Estimated by a model fitted to DFT

Rh (100) [Fm3̄m] on BaCu₂Se₂ (001) [Pnma] / surrogate r²SCAN+rVV10 (remark: this method failed a lab check: work of separation) / interfacial work of separation 2.96 J/m2
VC (110) covered by CuPd (110) / surrogate r²SCAN+rVV10 (remark: this method has passed no lab check, and failed one on pairs that react) / interfacial work of separation 3.91 J/m2
P63/mcm Y5Ge3(10-10) on Im-3m W(110) / surrogate r²SCAN+rVV10 / interfacial work of separation 3.58 J/m2
Nb (110) [Im3̄m] on CuGaS₂ (101) [I4̄2d] / surrogate r²SCAN+rVV10 (remark: this method failed a lab check: work of separation) / interfacial work of separation 2.68 J/m2
CuAl₂ (101) [I4/mcm] on BaSnF₆ (011̄2) [R3̄] / surrogate r²SCAN+rVV10 (remark: this method failed a lab check: work of separation) / interfacial work of separation 0.7 J/m2
Al₄CO₄ (110) [Cmc2₁] on LiRhO₂ (0001) [R3̄m] / surrogate r²SCAN+rVV10 / interfacial work of separation 1.47 J/m2
P6/mmm YSi2(10-10) on I4/m Ti4O5(100) / surrogate r²SCAN+rVV10 / interfacial work of separation 1.89 J/m2
Cmcm VB(010) on I4/mmm Ba2SnO4(001) / surrogate r²SCAN+rVV10 (remark: this method failed a lab check: work of separation) / interfacial work of separation 1.57 J/m2
YCo₅ (112̄1) [P6/mmm] on BaPd (010) [Cmcm] / surrogate r²SCAN+rVV10 / interfacial work of separation 2 J/m2
Zr₉S₂ (001) [I4₁/amd] on SrSe (100) [Fm3̄m] / surrogate r²SCAN+rVV10 (remark: this method failed a lab check: work of separation) / interfacial work of separation 1.08 J/m2
Pnma CaTiO3(001) on I41/a SrWO4(112) / surrogate r²SCAN+rVV10 / interfacial work of separation 0.67 J/m2
Cd (0001) [P6₃/mmc] on Bi₂Ru₂O₇ (111) [Fd3̄m] / surrogate r²SCAN+rVV10 / interfacial work of separation 1.03 J/m2
ZnSnP₂ (110) [I4̄2d] on NaBr (110) [Fm3̄m] / surrogate r²SCAN+rVV10 / interfacial work of separation 0.64 J/m2
PtTe₂ (0001) [P3̄m1] on LaZn (110) [Pm3̄m] / surrogate r²SCAN+rVV10 / interfacial work of separation 1.49 J/m2
HfC (100) [Fm3̄m] on ZrB₂ (101̄1) [P6/mmm] / surrogate r²SCAN+rVV10 / interfacial work of separation 2.62 J/m2
ZrW₂ (110) [Fd3̄m] on TaB (010) [Cmcm] / surrogate r²SCAN+rVV10 / interfacial work of separation 5.65 J/m2
GaN (101̄0) covered by Ga (010) / surrogate r²SCAN+rVV10 (remark: this method failed its lab check) / interfacial work of separation 1.97 J/m2
BaAg₅ (0001) [P6/mmm] on Tc (0001) [P6₃/mmc] / surrogate r²SCAN+rVV10 / interfacial work of separation 2.62 J/m2
HfO₂ (100) [P4₂/nmc] on SrCl₂ (110) [Fm3̄m] / surrogate r²SCAN+rVV10 / interfacial work of separation 1.39 J/m2
KYS₂ (101̄4) [R3̄m] on LaCuOSe (100) [P4/nmm] / surrogate r²SCAN+rVV10 / interfacial work of separation 1.02 J/m2
Ta₅Si₃ (211) [I4/mcm] on Na (110) [Im3̄m] / surrogate r²SCAN+rVV10 / interfacial work of separation 1.34 J/m2
TiH₂ (101) [I4/mmm] on Ru₅Si₃ (010) [Pbam] / surrogate r²SCAN+rVV10 / interfacial work of separation 3.11 J/m2
CaSb₂O₆ (101̄2) [P3̄1m] on NaI (100) [Fm3̄m] / surrogate r²SCAN+rVV10 / interfacial work of separation 0.52 J/m2
CoSi₂ (110) [Fm3̄m] on NiSb (101̄1) [P6₃/mmc] / surrogate r²SCAN+rVV10 / interfacial work of separation 2.79 J/m2